# Neural-network predictions for real and hypothetical materials

Task: estimate the ML-r2SCAN+rVV10 result for paired Hf-on-Ge and Ge-on-Hf antisites in GeHfS₃ (Pnma, orthorhombic) (charge: 0).
Answer: energy to exchange two nearby atoms 2.69 eV

Q: What does ML-r2SCAN+rVV10 give for the (112) surface of potassium copper fluoride (K₂CuF₅) (P4/mmm, tetragonal)?
A: The ionization energy is 7.56 eV.

Q: What does ML-DFT-HSE06 give for Cs2Ag2SiTe4 (P4/mnc)?
A: The estimated band gap is 1.62 eV.

Q: What does ML-r2SCAN+rVV10 give for amorphous Zn74Si15Ca11 oxynitride with 28% N (remark: a learned potential made the glass)?
A: The Young's modulus is 97 GPa.

Task: estimate the ML-r2SCAN+rVV10 result for a-Se₆₁Sb₂₆Ge₁₃ (remark: a learned potential made the glass).
Answer: formation energy -0.19 eV/atom

Task: estimate the ML-DFT-r2SCAN result for magnesium tantalum nitride (Mg₃Ta₈N₇) (P3̄m1, trigonal).
Answer: phonon-limited resistivity at 300 K 55 μΩ cm

Task: estimate the ML-r2SCAN+rVV10 with HSE06 band edges result for tellurium trioxide (011̄2) covered by LaRu₂(111), coincidence cell 2 (remark: this method failed a lab check).
Answer: electron barrier -0.12 eV

Task: estimate the ML-DFT-r2SCAN result for a neutral Pd-site vacancy in cobalt palladium telluride (CoPdTe₄) (C2/m, monoclinic) (Pd-rich).
Answer: formation energy 1.87 eV

Q: What does ML-DFT-r2SCAN give for paired Pb-on-Zn and Zn-on-Pb antisites in lead zinc sulfide (PbZnS₂) (Pnma, orthorhombic) (charge: 0)?
A: The energy to exchange two nearby atoms is 1.55 eV.

Task: estimate the ML-DFT-HSE06 result for a-Al₂O₃-La₂O₃-SiO₂ (molar ratio 27.7:26.2:46.2) (remark: a learned potential made the glass).
Answer: estimated gap with tail states 5.56 eV

Task: estimate the ML-DFT-r2SCAN result for a dilute Ta solute in W (Pm-3n).
Answer: heat of solution from its element -0.14 eV

Q: What does ML-DFT-HSE06 give for a Ti atom occupying a Ra lattice site in radium platinum plutonium oxide (Ra₂PtPuO₆) (Fm3̄m, cubic) (remark: further charges may be stable)?
A: The transition level above valence band (0/-1) is 2.21 eV.

Task: estimate the ML-DFT-r2SCAN result for HgN₂₉OPm₂₉ (P4/m, tetragonal).
Answer: formation energy -1.66 eV per atom

Task: estimate the ML-DFT-PBEsol result for Sc2GeSe (R-3m).
Answer: shear modulus 48.7 GPa

Q: What does ML-r2SCAN+rVV10 give for C4K8CuN2O6 (P21/c)?
A: The electron effective mass is 12.4 electron masses.

Task: estimate the ML-DFT-r2SCAN result for GdO₆Rb₃Sb₂ (P3̄m1, trigonal).
Answer: electron effective mass 0.87 electron masses